Machine-learning estimates, not calculations

gallium selenide (0001) [P6₃/mmc] covered by cubic rubidium chloride (100); surrogate r2SCAN+rVV10; work of interfacial separation: 0.21 J/m²
titanium disilicide (010) [Cmcm] covered by cubic dirhodium phosphide (100); surrogate r2SCAN+rVV10; work of interfacial separation: 5.29 J/m²
hexagonal copper(I) iodide (101̄0) covered by tetragonal copper dialuminide (110); surrogate r2SCAN+rVV10 (remark: this method failed a lab check: work of separation); work of interfacial separation: 0.91 J/m²
cubic TiPtGe(100) covered by trigonal Co₂AlSi₂(011̄1); surrogate r2SCAN+rVV10 (remark: this method failed a lab check: work of separation); work of interfacial separation: 2.95 J/m²
rhombohedral NaRhO₂(101̄4) covered by trigonal GST(0001); surrogate r2SCAN+rVV10; work of interfacial separation: 0.66 J/m²
cubic YIr₂(111) covered by tetragonal iron platinum (001); surrogate r2SCAN+rVV10; work of interfacial separation: 3.85 J/m²
tetragonal Sr₂Nb₅O₉(001) covered by tetragonal tin(110); surrogate r2SCAN+rVV10; work of interfacial separation: 1.07 J/m²
tetragonal V₈N(100) covered by orthorhombic YGe₃(001); surrogate r2SCAN+rVV10; work of interfacial separation: 3.54 J/m²